1. BaSr2WO6 (P21/c): ML-r2SCAN effective hole mass 6 m₀
2. cesium yttrium scandium selenide (Cs2YScSe4) (Cm, no. 8), carriers: holes: ML-HSE06 with spin-orbit coupling where it matters, averaged at 300 K, over all directions direction-averaged hole mass from HSE06 0.7 m₀
3. Li2RbAsS4 (I-42m, no. 121): ML-r2SCAN+rVV10 effective hole mass 1.8 m₀
4. SnBaSb2S6 (P2_1/m, no. 11): ML-r2SCAN effective hole mass 1.1 m₀
5. K2SnAt2Br4 (C2/m): ML-r2SCAN+rVV10 effective hole mass 1.1 m₀
6. cesium vanadium sulfide (CsVS2) (C2/m, no. 12): ML-r2SCAN+rVV10 effective hole mass 4 m₀
7. NiBa2Si2O7 (P-42_1m, no. 113): ML-r2SCAN effective hole mass 14 m₀
8. Ba3ZrSn2O9 (P-3m1): ML-r2SCAN effective hole mass 2.2 m₀